amorphous Te₁₅.₃Hf₁₀.₈La₈.₇O₆₅.₂
functional: ML-r2SCAN+rVV10
remark: a learned potential made the glass
mass density (ρ): 6.54 g cm⁻³

amorphous Sb52Nb15Se33
functional: ML-r2SCAN+rVV10
remark: a learned potential made the glass
mass density (ρ): 5.73 g cm⁻³

amorphous germanium-arsenic-selenium (27 at.% Ge, 36 at.% As and 37 at.% Se)
functional: ML-r2SCAN+rVV10
remark: a learned potential made the glass
mass density (ρ): 4.61 g cm⁻³

amorphous Ga₁₈.₆Ge₁₇.₉O₆₃.₆
functional: ML-r2SCAN+rVV10
remark: a learned potential made the glass
mass density (ρ): 4.61 g cm⁻³